# Values estimated by a neural network for known or invented materials

With ML-DFT (r2SCAN), we obtain for Y2ThAl (Pmm2) a least unscreened plasma energy over polarisations of 2.35 eV. Calculations on S incorporated on the O sublattice in germanium dioxide (GeO2) (P42/mnm) with ML-hybrid DFT (HSE06) (remark: further charges may be stable) yield a transition level below conduction band (+1/0) of 2.54 eV. Calculations on LaAu2In2 (P4/nmm) with ML-DFT (r2SCAN) yield a width of hyperbolic range of 0.000 eV. Calculations on TaCoNiAl (F-43m) with ML-DFT (r2SCAN) yield a reflectance (650 nm) of 44.9 %. Calculations on Ag (111) with a Pd2Si (10-10) overlayer with ML-r2SCAN+rVV10 yield a shortest distance across of 2.53 Å. With ML-r2SCAN+rVV10, we obtain for Hf4Te5S (P2/m) a Debye temperature of 221 K. Calculations on Li4TeO5 (I4/m) with ML-DFT (r2SCAN) yield an estimated least direct gap of 3.77 eV. With ML-r2SCAN with HSE06's shift, we obtain for amorphous zirconium germanium oxide (Ge/(Zr+Ge) = 0.17) (remark: a learned potential made the glass; this method failed a lab check) a refractive index at 633 nm of 2.126. With ML-r2SCAN+rVV10, we obtain for C12H14Cl2O2Zn (P-1) an estimated least direct gap of 3.88 eV. With ML-DFT (r2SCAN), we obtain for Mn3CoSn2Ge3 (C2) a Young's modulus of 107 GPa. With ML-r2SCAN+rVV10, we obtain for P-31m InSiTe3(0001) on Fm-3m CeO2(111) an interface dipole of -0.25 eV. Calculations on SrSc2NiTe5 (P1) with ML-DFT (r2SCAN) yield a largest atomic moment of 1.10 μB.